Surrogate-model predictions for materials that may not exist (not calculations):

ML-r2SCAN+rVV10 with HSE06 band edges run on HfC(100) [Fm-3m] contact to LaOF(100) [P4/nmm] (remark: this method failed a lab check) finished: Schottky barrier Φn = 2.98 eV
ML-r2SCAN+rVV10 with HSE06 band edges run on Pb(100) [Fm-3m] contact to SrMg2Sb2(10-11) [P-3m1] (remark: this method failed a lab check) finished: Schottky barrier Φn = 0.82 eV
ML-r2SCAN+rVV10 with HSE06 band edges run on Zr3O(0001) [R-3c] contact to Ba4Ta2O9(0001) [P63/m] (remark: this method failed a lab check) finished: Schottky barrier Φn = 1.47 eV
ML-r2SCAN+rVV10 with HSE06 band edges run on Re(10-11) [P63/mmc] contact to MnF2(100) [P42/mnm] (remark: this method failed a lab check) finished: Schottky barrier Φn = 2.80 eV
ML-r2SCAN+rVV10 with HSE06 band edges run on LuIr2(111) [Fd-3m] contact to In5Cl9(01-12) [R-3c] (remark: this method failed a lab check) finished: Schottky barrier Φn = 0.94 eV
ML-r2SCAN+rVV10 with HSE06 band edges run on Ta(100) [Im-3m] contact to InN(0001)A [P63mc] (remark: this method failed a lab check) finished: Schottky barrier Φn = -0.70 eV
ML-r2SCAN+rVV10 with HSE06 band edges run on Fm-3m Cu(110) on I-42d AgInS2(110) (remark: this method failed a lab check) finished: Schottky barrier Φn = 0.09 eV
ML-r2SCAN+rVV10 with HSE06 band edges run on Fm-3m Al(111) on Fd-3m C(110), fit 4 (remark: this method failed a lab check) finished: Schottky barrier Φn = 4.33 eV
ML-r2SCAN+rVV10 with HSE06 band edges run on Cr3C2(100) [Pnma] contact to SiSe2(100) [Ibam] (remark: this method failed a lab check) finished: Schottky barrier Φn = 1.02 eV
ML-r2SCAN+rVV10 with HSE06 band edges run on Cmcm Hf3AlN(001) on Im-3 IrP3(110) (remark: this method failed a lab check) finished: Schottky barrier Φn = 1.00 eV
ML-r2SCAN+rVV10 with HSE06 band edges run on Co2MnSi(110) [Fm-3m] contact to GaGeTe(0001) [R-3m] (remark: this method failed a lab check) finished: Schottky barrier Φn = 0.34 eV
ML-r2SCAN+rVV10 with HSE06 band edges run on PtIn2(111) [Fm-3m] contact to LaYO3(110) [Pnma], coincidence cell 3 (remark: this method failed a lab check) finished: Schottky barrier Φn = 3.15 eV
ML-r2SCAN+rVV10 with HSE06 band edges run on Mg(0001) [P63/mmc] contact to SnTiO3(100) [Pm-3m] (remark: this method failed a lab check) finished: Schottky barrier Φn = 0.18 eV
ML-r2SCAN+rVV10 with HSE06 band edges run on Re(0001) [P63/mmc] contact to C(100) [Fd-3m] (remark: this method failed a lab check) finished: Schottky barrier Φn = 4.29 eV
ML-r2SCAN+rVV10 with HSE06 band edges run on NbIr3(110) [Pm-3m] contact to FeSi2(110) [Cmce] (remark: this method failed a lab check) finished: Schottky barrier Φn = 1.10 eV
ML-r2SCAN+rVV10 with HSE06 band edges run on Pm-3m TiRe(110) on Pnma SnSe(100) (remark: this method failed a lab check) finished: Schottky barrier Φn = 0.11 eV